Surrogate-model predictions

Formula  Functional  Remark  Interfacial work of separation [J/m²]
La(001) coating on MgO(001)  ML-predicted r2SCAN+rVV10  this method failed a lab check: a work of adhesion's change between two substrates  0.47
La(001) coating on Zr-terminated SrZrO3(101)  ML-predicted r2SCAN+rVV10  this method failed a lab check: a work of adhesion's change between two substrates  1.68
cubic CuI(111)B with a MgO2H2(0001) overlayer  ML-predicted r2SCAN+rVV10  -  0.23
P6/mmm YB2(11-20) on Ibam SiSe2(010)  ML-predicted r2SCAN+rVV10  this method failed a lab check: work of separation  0.95
HfRu(110) with a Nb3Au(100) overlayer  ML-predicted r2SCAN+rVV10  -  4.15
IrO2(101) with a TiIr3(111) overlayer  ML-predicted r2SCAN+rVV10  -  3.67
AlInN2(100) [wurtzite (11-20)] with a ZnSe(110) overlayer  ML-predicted r2SCAN+rVV10  -  1
MgTe(11-20) with a PtCoO2(0001) overlayer  ML-predicted r2SCAN+rVV10  this method failed a lab check: work of separation  2.59
YCuO2(11-22) with a MgO(100) overlayer  ML-predicted r2SCAN+rVV10  -  1.1
Zr5Al3C(10-10) with a ZrSi(010) overlayer  ML-predicted r2SCAN+rVV10  -  3.21
P63/mmc Pt2Si3(0001) on Pm-3m HfRu(110)  ML-predicted r2SCAN+rVV10  -  4.01
Sb2Te(0001) with a TaIrTe4(001) overlayer  ML-predicted r2SCAN+rVV10  -  0.31
tetragonal HfO2(001) with a Ta6S(10-1) overlayer  ML-predicted r2SCAN+rVV10  this method failed a lab check: work of separation  2.06
LiZn(111) with an YSb(100) overlayer  ML-predicted r2SCAN+rVV10  -  0.82
Ta3B2(110) with an YAg(110) overlayer  ML-predicted r2SCAN+rVV10  -  3.4
I4/mmm In(001) on Pm-3m HoHg(100)  ML-predicted r2SCAN+rVV10  -  2.2
BiNbO4(010) with a rhombohedral MoS2(0001) overlayer  ML-predicted r2SCAN+rVV10  -  0.26
Sb2Te3(0001) with a Zn(0001) overlayer  ML-predicted r2SCAN+rVV10  this method failed a lab check: work of separation  0.47
TlErS2(0001) with a Ba3P4(010) overlayer  ML-predicted r2SCAN+rVV10  -  0.45
P63/mmc Pt2B(10-10) on P63/mmc MgMoN2(10-10)  ML-predicted r2SCAN+rVV10  this method failed a lab check: work of separation  2.5
Nb5Ge3(101) with a NdB6(111) overlayer  ML-predicted r2SCAN+rVV10  -  2.85
NdPt2(111) with a δ-NbN(100) overlayer  ML-predicted r2SCAN+rVV10  -  2.25
Co(0001) coating on Sr-terminated SrZrO3(010)  ML-predicted r2SCAN+rVV10  this method failed a lab check: a work of adhesion's change between two substrates  1.22
KN3(100) with a Cs2O(0001) overlayer  ML-predicted r2SCAN+rVV10  -  0.24
InN(10-10) with a SiC(110) (F-43m) overlayer  ML-predicted r2SCAN+rVV10  -  2.36
Hf(0001) coating on Mg-terminated KMgF3(001)  ML-predicted r2SCAN+rVV10  this method failed a lab check: a work of adhesion's change between two substrates  0.88
Ca3WO6(10-1) with a Co2MnSi(110) overlayer  ML-predicted r2SCAN+rVV10  this method failed a lab check: work of separation  1.52
Fm-3m Au(110) on Pm-3m NdZn(100)  ML-predicted r2SCAN+rVV10  -  3.17
Fm-3m YSb(100) on P42/mnm MnF2(100)  ML-predicted r2SCAN+rVV10  this method failed a lab check: work of separation  0.97
Ni3Si(110) with a Co2AlSi2(0001) overlayer  ML-predicted r2SCAN+rVV10  -  4.78
Sr2ZnN2(001) with a Sm2O2Te(102) overlayer  ML-predicted r2SCAN+rVV10  -  1.01
Ru4Si3(001) with a K(100) overlayer  ML-predicted r2SCAN+rVV10  -  1.23